NaCdB5O9 (P21/c), Tb on Cd's site / ML-HSE06 (remark: further charges may be stable; 4f levels left out) / charge-state transition level (0/+) referenced to the VBM: 5.08 eV
orthorhombic magnesium tin nitride, Sb_Sn center / ML-HSE06 (remark: further charges may be stable) / charge-state transition level (0/+) referenced to the VBM: 2.26 eV
Ag(NH3)2F·2NH3 (Pnna, #52), V_Ag center / ML-HSE06 (remark: further charges may be stable) / charge-state transition level (0/+) referenced to the VBM: 0.57 eV
Li2PdO2 (Immm), Gd on Li's site / ML-HSE06 (remark: further charges may be stable; 4f levels left out) / charge-state transition level (0/+) referenced to the VBM: 2.22 eV
Rb4Zr5Ti4Sn2O22 (R3c), interstitial O / ML-r²SCAN with HSE06 band edges (remark: further charges may be stable) / charge-state transition level (0/+) referenced to the VBM: 0.81 eV
Li2O2 (P-62m), F on O's site / ML-r²SCAN with HSE06 band edges (remark: further charges may be stable) / charge-state transition level (0/+) referenced to the VBM: 0.80 eV
tin(IV) oxide (P-3m1, #164), Cl_O center / ML-DD-RSH-CAM (remark: further charges may be stable) / charge-state transition level (0/+) referenced to the VBM: 4.90 eV
AuSbS3 (R-3), Sn on Sb's site / ML-DD-RSH-CAM (remark: further charges may be stable) / charge-state transition level (0/+) referenced to the VBM: 0.35 eV